Machine-learning estimates, not calculations

Formula & Method & Work of separation [J/m²] \\
\hline
R-3m PtCoO2(0001) on P63/mmc V2AlC(0001) & estimated r2SCAN+rVV10 & 8.2 \\
P41212 Ti5Si4(101) on P213 PdGa(100) & estimated r2SCAN+rVV10 & 2.8 \\